Estimates, from a fitted model

ML-estimated relative permittivity:
Zr<sub>5</sub>Ni<sub>4</sub>Ge<sub>4</sub>Te<sub>22</sub>, 32.4
Sr2(Ru2O5)(RuO3), 13.2
Sr2GdNbO6 (I4/m), 33.1
ErSb<sub>3</sub>O<sub>9</sub>, 13.8
Pr<sub>2</sub>Zn<sub>2</sub>O<sub>5</sub>, 22.1
KFeH4O4, 9.0
Bi<sub>11.99</sub>Sc<sub>0.01</sub>GeO<sub>20</sub>, 41.0
SrLi<sub>2</sub>Ge, 19.2
InSbO3, 14.8
Ba<sub>0.387</sub>Eu<sub>0.604</sub>Ti<sub>0.92</sub>Sn<sub>0.08</sub>O<sub>2.95</sub>, 120
La<sub>0.16</sub>Lu<sub>0.84</sub>CoO<sub>3</sub>, 17.9
Bi12ZrO20, 47.5
Rb<sub>3</sub>H<sub>2</sub>S<sub>2</sub>NO<sub>7</sub>, 5.7
NdTe0.94Mo0.06BrO3 (P4/nmm), 13.1
CoGd<sub>2</sub>O<sub>4</sub>, 20.1
BaSiV<sub>2</sub>O<sub>8</sub>, 10.9
Sr2CuSi2O7, 7.9
PbCoF<sub>6</sub>, 6.7
V<sub>4</sub>SrLi<sub>2</sub>S<sub>12</sub> (P4/nbm), 11.8
chlorine azide, 3.71
Y2MnCuO6, 16.6
BaMg2As2, 13.8
Nb<sub>2</sub>Y<sub>2</sub>Sr<sub>5</sub>O<sub>15</sub>, 26.5
Tm<sub>2</sub>Ta<sub>2</sub>CaO<sub>9</sub>, 21.2